Machine-learned estimates follow: all values approximate what the named method would give, and none is a calculation or measurement. Some random noise has been added.

The entry for a single N interstitial bound to the In2V complex in diamond-cubic Ge (Fd-3m) (remark: all defects neutral) records the ML-predicted HSE06 hybrid DFT binding energy of the added interstitial as 3.46 eV.
The ML-predicted HSE06 hybrid DFT data give the E_b (isolated defects minus complex) for neutral pair from neutral constituents for Sn on Si's site next to Ta on Ge's site in zinc-blende SiGe (F-43m, an ordered alloy) as 0.56 eV.
The short answer is that the ML-predicted HSE06 hybrid DFT binding energy (positive if they attract) (between neutral defects) for Co on Ge's site next to Li on Si's site in zinc-blende SiGe (F-43m, an ordered alloy) is 1.26 eV.
ML-predicted HSE06 hybrid DFT | Al on Ge's site next to Co on Ge's site in zinc-blende SiGe (F-43m, an ordered alloy) | E_b for neutral defects (isolated defects minus complex) | about 0.3 eV
Estimated overall cluster binding energy (all species neutral, positive when more stable than the fully separated parts) for the vacancy-centred Se3ZnV cluster in diamond cubic Si (Fd-3m) (ML-predicted HSE06 hybrid DFT): 9.9 eV.
The ML-predicted HSE06 hybrid DFT value of the pair binding energy for neutral defects (> 0 is attractive) for the Pt_{Ge}-Au_{Ge} associate in zinc blende Si0.5Ge0.5 (ordered alloy) is about 0.20 eV.
For a substitutional ruthenium dopant adjacent to a boron interstitial defect (Ru_Si–B_i) in Si, we find the ML-predicted HSE06 hybrid DFT association energy (energy cost of separating the pair) for neutral defects to be 2.3 eV.
Going by ML-predicted HSE06 hybrid DFT, the interstitial trapping energy for an extra C atom between lattice sites held at a vacant site bordered by one As in substitutional positions in diamond cubic Si (Fd-3m) (remark: all defects neutral) should be 5.05 eV.
Property: E_b (neutral pair from neutral constituents, positive = bound); system: the C_i-Re_Ge complex in diamond-cubic germanium; ML-predicted HSE06 hybrid DFT value: 2.5 eV.
For one Pt atom in an interstitial position added to a dopant-vacancy complex of composition Ga4V in Si-I, the ML-predicted HSE06 hybrid DFT trap binding energy (last interstitial only, all species neutral, positive if trapped) is 3.2 eV.
The ML-predicted HSE06 hybrid DFT value of the trap binding energy (last interstitial only, all species neutral, positive if trapped) for Si containing Ru at an interstitial site attached to a vacancy decorated with four S on adjacent substitutional sites is 1.28 eV.
